These calculated values have been blurred a little, so none is exact

| Crystal | Case | Functional | Remark | Binding energy (energy cost of separating the pair) for O_P• + V_P′ → (O_P–V_P)× [eV] |
|---|---|---|---|---|
| zinc-blende gallium(III) phosphide | O incorporated on the P sublattice complexed with a P-site vacancy | approximate HSE06 hybrid DFT | the host may rearrange around O_P–v_P(0); O_P–v_P can rearrange into a lower defect; v_P can rearrange into a lower defect | 0.71 |